Estimates, from a fitted model

For each compound: ML-estimated bandgap [eV]; ML-estimated formation enthalpy [eV/atom]
Mg2Na2O12S3 7.86 -2.2
MoS1.31Se0.69 (space group P63/mmc) 1.78 -0.9
CuN2 2.42 0.54
As0.27Bi1.65Fe0.03S3.05 1.10 -0.30
Tl2Te2.9O0.1 0.56 -0.20
monoclinic SrYMgRuO6 (space group #7) 1.36 -2.7
CrH9Cl3N3 2.96 -0.65
KGa2Sm0.8Eu0.2O5 3.50 -2.7
Ca2ZrTiSi2O10 3.81 -3.4
Rb4Sn3I12Pb 1.32 -1.0
Sr2Ni0.14Ba0.86TeO6 3.56 -2.6
Zn3Cd0.9Hg0.1Se4 2.13 -0.80
ZnS0.01Se0.99 2.67 -0.9
MnIn4Hg2O10 2.15 -1.6
CsNaBr2 6.57 -2.0
Ni0.82Be0.18Al2O4 4.06 -2.9
CsS6As 2.44 -0.46
BaCoS0.25O2.25 1.65 -2.2
SrCdSiSe4 2.91 -1.1
LaMg0.1Cr0.9O3 3.06 -3.2
NaZnGaTe3 (space group Cm) 1.61 -0.65
Ag0.5Na0.5AsSe2 1.69 -0.35
Ge0.16Al0.48In0.13Ga0.23N 3.76 -1.0
ZnHg3(SeF2)2 2.25 -1.4